Machine-learning estimates, not calculations

I4/mmm TiAl3 (001) with an I4/m Zr5Te4 (100) overlayer | ML-r2SCAN+rVV10 | work of separation W_sep: 1.26 J/m2
P-3m1 MgBr2 (0001) with a Pm-3m KMgF3 (100) overlayer | ML-r2SCAN+rVV10 | work of separation W_sep: 0.2 J/m2
CuPd (110)/NaTaO3 (120) (orthorhombic perovskite type) | ML-r2SCAN+rVV10 (remark: this method failed a lab check: a work of adhesion's change between two substrates) | work of separation W_sep: 0.78 J/m2
P4/nmm TaMoN(001) on C2/m Ni3Sn4(001) | ML-r2SCAN+rVV10 | work of separation W_sep: 1.69 J/m2
I4/mcm Ir3Si (110) with an I4/mcm Hf2Ge (211) overlayer | ML-r2SCAN+rVV10 | work of separation W_sep: 5.65 J/m2
Fdd2 Sr3P4 (100) with a Fm-3m SrS (100) overlayer | ML-r2SCAN+rVV10 | work of separation W_sep: 0.46 J/m2
Fm-3m YB12 (100) with an I4/mmm In (110) overlayer | ML-r2SCAN+rVV10 | work of separation W_sep: 1.92 J/m2
P6_3/mcm Ta5N6 (0001) with a Fm-3m Au (111) overlayer | ML-r2SCAN+rVV10 | work of separation W_sep: 2.81 J/m2
Pm-3m CoGa(110) on Pm-3m ScAl3(111) | ML-r2SCAN+rVV10 | work of separation W_sep: 2.91 J/m2
Pm-3m TiRu (110) with a Pm-3n Nb3Au (100) overlayer | ML-r2SCAN+rVV10 | work of separation W_sep: 4.35 J/m2
Pm-3m HoHg (110) with an I4/mmm TiGa3 (001) overlayer | ML-r2SCAN+rVV10 | work of separation W_sep: 2.4 J/m2
Fm-3m LuN (100) with a Fm-3m Pd (100) overlayer | ML-r2SCAN+rVV10 (remark: this method failed a lab check: work of separation) | work of separation W_sep: 2.49 J/m2
Fm-3m Th (111) with an Im-3m Ra (110) overlayer | ML-r2SCAN+rVV10 | work of separation W_sep: 1 J/m2
TiAl (101)/N-terminated MoN (11−20) (δ-MoN type) | ML-r2SCAN+rVV10 (remark: this method has passed no lab check, and failed one on pairs that react) | work of separation W_sep: 3.54 J/m2
R-3 NiTiO3 (0001) with a Pm-3m Ni3Si (111) overlayer | ML-r2SCAN+rVV10 (remark: this method failed a lab check: work of separation) | work of separation W_sep: 1.33 J/m2
C2/m Pt3Si (10-1) with a R-3m Bi (01-12) overlayer | ML-r2SCAN+rVV10 | work of separation W_sep: 1.78 J/m2
Pnnm CuSe2 (010) with a Fm-3m Au (100) overlayer | ML-r2SCAN+rVV10 | work of separation W_sep: 1.05 J/m2
Pm-3m Ni3Ge (100) with a Pnnm Pd2B (010) overlayer | ML-r2SCAN+rVV10 | work of separation W_sep: 4.16 J/m2
Pnma YCuS2 (001) with a Fm-3m Co (100) overlayer | ML-r2SCAN+rVV10 (remark: this method failed a lab check: work of separation) | work of separation W_sep: 1.61 J/m2
P-3m1 La2O2Se (0001) with a P2_1/m Ta2Se3 (10-1) overlayer | ML-r2SCAN+rVV10 (remark: this method failed a lab check: work of separation) | work of separation W_sep: 0.82 J/m2
F-43m YPtSb (110) with a Pn-3m Ag2O (110) overlayer | ML-r2SCAN+rVV10 | work of separation W_sep: 2.46 J/m2
Fm-3m CaO (100) with a R-3m RbDyO2 (10-11) overlayer | ML-r2SCAN+rVV10 | work of separation W_sep: 0.47 J/m2
Fm-3m TaN (100) with a Pnma Nb2C (100) overlayer | ML-r2SCAN+rVV10 | work of separation W_sep: 3.6 J/m2
F-43m GaSb(110) on P-4m2 Si3Ge(112) [diamond structure (110)] | ML-r2SCAN+rVV10 | work of separation W_sep: 1.52 J/m2